Machine-learning estimates, not calculations

formula, functional, remark, result
BaNbO₃ (100)/Pb₂OClF (010) interface, surrogate r2SCAN+rVV10, this method failed a lab check: work of separation, interface separation energy 0.72 J m⁻²
FeP₂ (101)/Gd₃BiO₃ (100) interface, surrogate r2SCAN+rVV10, -, interface separation energy 1.97 J m⁻²
TaNi₃ (010)/ZnTe (110) interface, surrogate r2SCAN+rVV10, this method failed a lab check: work of separation, interface separation energy 2.23 J m⁻²
Nb₂Se (001)/BaTe (100) interface, surrogate r2SCAN+rVV10, this method failed a lab check: work of separation, interface separation energy 0.58 J m⁻²
Fddd RuGa2(010) on R-3m BaGeF6(11-20), surrogate r2SCAN+rVV10, -, interface separation energy 0.41 J m⁻²
CdZnTe₂ (100) [zincblende (110)]/RuTe₂ (100) interface, surrogate r2SCAN+rVV10, -, interface separation energy 0.67 J m⁻²
Cmcm SrSn(001) on Pnma SrZnO2(101), surrogate r2SCAN+rVV10, this method failed a lab check: work of separation, interface separation energy 1.1 J m⁻²
Al (110)/BeSiN₂ (010) interface, surrogate r2SCAN+rVV10, this method failed a lab check: work of separation, interface separation energy 1.87 J m⁻²
InTe (110)/LaCuO₃ (112̄0) interface, surrogate r2SCAN+rVV10, -, interface separation energy 1.37 J m⁻²
Rh (001)/RhSi (001) (FeSi structure) stack, surrogate r2SCAN+rVV10, "this method has passed no lab check, and failed one on pairs that react", work of interfacial separation per unit area 4.05 J m⁻²
YbIn (100)/BiOF (001) interface, surrogate r2SCAN+rVV10, this method failed a lab check: work of separation, interface separation energy 1.34 J m⁻²
R-3m CuAlO2(01-12) on I4/mmm Tb2O2Te(101), surrogate r2SCAN+rVV10, -, interface separation energy 0.97 J m⁻²